Neural-network predictions for possibly hypothetical materials (not first-principles results).

Calculations on Zn3Sb on amorphous ZrO2 with ML-DFT (r2SCAN) (remark: a learned potential made the glass; this method failed a lab check) yield an effective work function of 4.00 eV.

With ML-DFT (r2SCAN), we obtain for a GaPb/a-SiO2 stack (remark: a learned potential made the glass; this method failed a lab check) an effective work function of 4.01 eV.